Estimated by a model fitted to DFT

| Formula | Symmetry | Case | Theory | Remark | Result |
|---|---|---|---|---|---|
| β-Ga2O3 | C2/m | N on O's site next to interstitial Co | ML-estimated HSE06 | - | binding energy (positive if they attract) (N_O(0) + Co_i(+2) → N_O–Co_i(+2)) 0.26 eV |
| Hf0.5Zr0.5O2 in hafnia's polar orthorhombic form, with Hf and Zr in alternate (001) planes | - | Zn on Zr's site next to interstitial H | ML-estimated HSE06 | - | energy gain upon Zn_Zr(-1) + H_i(+1) → Zn_Zr–H_i(0) 0.7 eV |
| monoclinic ZrO2 | P21/c | Be-on-Zr substitution paired with the Hf_Zr substitutional defect at nearest-neighbour distance | ML-predicted HSE06 | shallow levels aren't counted | transition level above valence band (0/-2) 1.41 eV |
| C | Fd-3m | complex of O substituting for C and an extra, interstitial Li atom | estimated HSE06 | - | binding energy (positive if they attract) (Fermi level at mid-gap) 2.61 eV |
| hexagonal La2O3 | - | Mn_La-P_O complex | surrogate HSE06 | shallow levels aren't counted | transition level for +7/+5 relative to the VBM 1.34 eV |
| m-HfO2 | - | Ni_i interstitial beside a Hf interstitial | estimated HSE06 | shallow levels aren't counted | distance of the -2/-3 level below the conduction band 0.03 eV |
| theta-Al2O3 | - | Co interstitial with a vacant O site as its nearest neighbour | ML-estimated HSE06 | - | neutral complex dissociation energy 1.17 eV |
| ZnTe | F-43m | Fe migration by the interstitial mechanism, zinc-blende, charge +3 | estimated r2SCAN | - | long-range migration barrier 0.78 eV |
| crystalline InGaZnO4, with Ga and Zn ordered in rows | - | one Y atom in place of a host Zn atom in the first coordination shell of substitutional B on the Zn site | ML-predicted HSE06 | - | neutral-state association energy -0.03 eV |
| YOF | R-3m | platinum migration by the interstitial mechanism, rhombohedral, charge +1 | ML-r2SCAN | - | migration barrier 1.29 eV |
| zinc-blende GaSb | - | C_Ga substitutional defect and a vacant Ga site side by side | surrogate HSE06 | - | stabilization energy of the pair in C_Ga(+1) + v_Ga(-3) → C_Ga–v_Ga(-2) 0.84 eV |
| zircon, ZrSiO4 | - | Cu on Zr's site next to F on O's site | surrogate HSE06 | - | binding energy at E_F = mid-gap 1.57 eV |